Estimated by a model fitted to DFT

[surrogate HSE06] HfO4Zr (Pc), (Co_i–Mg_Hf) defect complex, ordered alloy phase: binding energy (positive if they attract) (Mg_Hf(-2) + Co_i(+3) → Mg_Hf–Co_i(+1)) = 2 eV